Machine-learning estimates for possibly hypothetical materials (not first-principles results)

Calculations on AgPdSbSe3 in P2_12_12_1 with ML-HSE06 hybrid DFT yield a predicted electronic band gap Eg with SOC included of 1.1 eV. Calculations on Ti2FeCo2Sb3 in P3m1 with ML-r²SCAN+rVV10 yield a vibrational contribution to the free energy at 298 K of -16 meV per atom. Calculations on Ni3Zn4 in P6_3/m with ML-r2SCAN meta-GGA yield an avg. Im ε_inter for λ from 800 to 2500 nm of 39. Calculations on BaRh2In8 in Pbam with ML-r2SCAN meta-GGA yield a DOS at EF of 0.22 per eV per atom. Calculations on Tm4Lu2Hg3O12 in Ibam with ML-HSE06 hybrid DFT (remark: 4f levels left out) yield a predicted lowest direct bandgap including spin-orbit interaction of 2.7 eV. With ML-r2SCAN meta-GGA, we obtain for MoCr5Ir6 in Immm an imaginary dielectric function ε2 (interband only) at 1 eV of 52. Calculations on Ca2V3Ga2Mo8Pt4 in P-6m2 with ML-r2SCAN meta-GGA yield an imaginary dielectric function ε2 (interband only) at 1.25 eV of 38. With ML-r²SCAN+rVV10 and r²SCAN, we obtain for K2SeBr6 in P21/c an electron polaron coupling constant α of 2.4. With ML-r2SCAN meta-GGA, we obtain for ZrAl2Sn in I4/mmm a largest principal value of ωp of 4.6 eV. Calculations on SnPaF7 in P21/m with ML-r2SCAN meta-GGA yield a non-SOC r2SCAN band gap of 2.9 eV. With ML-r²SCAN shifted to the HSE06 gap, we obtain for Cs6KLiC4O12 in P2 an ideal PCE at 0.5 μm absorber thickness (direct transitions only) of 0 %. Calculations on Ge16TeS12O3 in Cm (at 300 K) with ML-r²SCAN+rVV10 yield a median mean free path (MFP) of heat-conducting phonons of 21 nm.